Surrogate-model predictions

{"compound": "Pm-3m BaZrO3(100) on R-3m RbErS2(0001)", "method": "ML-predicted r2SCAN+rVV10", "ideal work of separation (W_sep) [J m⁻²]": 0.38}
{"compound": "Pm-3n V3Ge(111) on Pm-3m MgAg(100)", "method": "ML-predicted r2SCAN+rVV10", "ideal work of separation (W_sep) [J m⁻²]": 2.57}
{"compound": "P63/mmc Ru(10-10) on P-3m1 MgO2H2(0001)", "method": "ML-predicted r2SCAN+rVV10", "remark": "this method failed a lab check: work of separation", "ideal work of separation (W_sep) [J m⁻²]": 0.55}
{"compound": "NaTmS2(0001)/RbDyO2(0001) interface", "method": "ML-predicted r2SCAN+rVV10", "ideal work of separation (W_sep) [J m⁻²]": 1.03}
{"compound": "Fe(110)/YMg(100) interface", "method": "ML-predicted r2SCAN+rVV10", "ideal work of separation (W_sep) [J m⁻²]": 3.12}
{"compound": "Fm-3m Ir2P(111) on Pm-3m HoRh(100)", "method": "ML-predicted r2SCAN+rVV10", "ideal work of separation (W_sep) [J m⁻²]": 4.26}
{"compound": "Ga(010) deposited on SiC(10−10) (4H type)", "method": "ML-predicted r2SCAN+rVV10", "remark": "this method failed its lab check", "separation work [J m⁻²]": 2.88}
{"compound": "Pnma ZrGe(001) on F-43m GaP(110)", "method": "ML-predicted r2SCAN+rVV10", "remark": "this method failed a lab check: work of separation", "ideal work of separation (W_sep) [J m⁻²]": 1.4}
{"compound": "KLaTe2(10-14)/CsH(110) interface", "method": "ML-predicted r2SCAN+rVV10", "ideal work of separation (W_sep) [J m⁻²]": 0.48}
{"compound": "PtS(101)/IrF3(01-12) interface", "method": "ML-predicted r2SCAN+rVV10", "ideal work of separation (W_sep) [J m⁻²]": 0.73}
{"compound": "Nb3Si2(100)/In(101) interface", "method": "ML-predicted r2SCAN+rVV10", "ideal work of separation (W_sep) [J m⁻²]": 2.35}
{"compound": "Cmcm ZrSi2(001) on C2/m Hf2Te(001)", "method": "ML-predicted r2SCAN+rVV10", "ideal work of separation (W_sep) [J m⁻²]": 1.92}